Estimates, from a fitted model

Columns: ML-estimated refractive index; ML-estimated electronic dielectric constant; ML-estimated formation enthalpy [eV/atom]
BaF3Na: 1.5, 2.15, -3.71
Ba0.08Pb0.92F2: 1.8, 3.16, -2.48
Li2ZnH8S2O12: 1.5, 2.32, -1.51
Al2H12Mn3O12: 1.7, 2.81, -1.70
Cl3H4HgLiO2: 1.7, 2.83, -1.10
Li2O4Re: 1.8, 4.05, -2.05
PbBr0.08Cl0.92F: 2.1, 4.32, -1.85
Cl3H4NSr: 1.7, 2.80, -1.33
NaBe2AuO3F2: 1.8, 3.02, -2.21
H0.4K1.6O: 1.6, 2.55, -1.42
H2S0.25O0.75: 1.6, 2.54, -0.83
AgCoO6Si2: 1.9, 3.58, -2.23
Br2H6MgN2: 1.7, 2.80, -0.80
HSe9V3Zn2: 3.0, 9.3, -0.67
Nd2O5Zr: 2.1, 4.26, -3.80
AlFe2SnF11: 1.5, 2.08, -2.84
Pb0.552Cd0.273Sr0.1645Mg0.0105F2: 1.7, 2.82, -2.67
Ho0.005Lu0.995TlF4: 1.7, 2.81, -3.43
CsCo0.8Mn0.2Cl3: 1.7, 3.02, -1.69
Ge6H2O13: 1.8, 3.13, -1.81
Ca2ZnCuO4: 2.2, 4.84, -2.27
Cl3Sb0.1As0.9: 1.9, 3.56, -0.81
Ba6O17Sm2Te4: 2.0, 4.01, -2.57
As2PdO7: 2.3, 4.96, -1.07